B3 AlSb
functional: ML-r2SCAN
valence-band Fröhlich constant: 0.144

H6Li2O6Pt (space group P-1)
functional: ML-r2SCAN+rVV10 and r2SCAN
valence-band Fröhlich constant: 4.5

BaSrGe (space group Pnma)
functional: ML-r2SCAN
valence-band Fröhlich constant: 0.72

Li8N2S (space group I41md)
functional: ML-r2SCAN
valence-band Fröhlich constant: 4.3

AlBa2LaS5 (space group P4/mbm)
functional: ML-r2SCAN+rVV10 and r2SCAN
valence-band Fröhlich constant: 2.83

AlAsSSe3 (space group P1)
functional: ML-r2SCAN+rVV10 and r2SCAN
valence-band Fröhlich constant: 0.83

AlAsBeTe (space group Pmn21)
functional: ML-r2SCAN
valence-band Fröhlich constant: 0.304

BeCd3Te4 (space group P-43m)
functional: ML-r2SCAN+rVV10 and r2SCAN
valence-band Fröhlich constant: 0.72